Within ML-DFT-r2SCAN, Ca10Sb5At3I2 (R-3m) is found to have an effective mass of electrons of 0.5 m_e.

Within ML-r2SCAN+U, Ni2 O6 Sb1 Y1 (R3) is found to have an effective mass of electrons of 0.4 m_e.